Estimates, from a fitted model

Columns: ML-estimated total thermal conductivity [W/(m K)]; ML-estimated T_m [K]
Zn3S2Br2 is 1.5, 980
monoclinic Tm3Si3O10F (P21/c) is 2.7, 2000
NdNa3Cl6 is 1.0, 850
Sm0.4Y0.6S is 25, 2200
Rb0.95Cs0.05Br is 2.0, 940
K0.6Sr0.4Fe2As2 is 2.6, 1400
RbMgAs is 3.0, 1300
AgNaS is 0.9, 1100
Cu4Zr3Ge6 is 18, 1400
TlSe2NiTeP is 0.9, 840
Zn0.91Mg0.09Se is 5.6, 1600
Ba2Li4Si3Sn5 is 5.4, 1000
Au3Sn3Rb is 17, 770
Mn2Si is 9, 1500
BiMg is 16, 750
orthorhombic HgSb (Pbca) is 1.5, 530